Estimates, from a fitted model

Mn3Ge2Te6 (room temperature) — ML-estimated coefficient of thermal conductivity: 1.63 W/(m K)

C<sub>4</sub>W<sub>4</sub>HgBi<sub>2</sub>H<sub>12</sub>O<sub>4</sub> (room temperature) — ML-estimated average volume per atom: 12.77 Å³ per atom

Cs<sub>0.9</sub>Rb<sub>2.1</sub>Sb<sub>2</sub>Br<sub>9</sub> (P-3m1, No. 164) (room temperature) — ML-estimated lattice constant c: 5.6 angstroms

Rb2V3PSO19 (room temperature) — ML-estimated average volume per atom: 16.55 Å³ per atom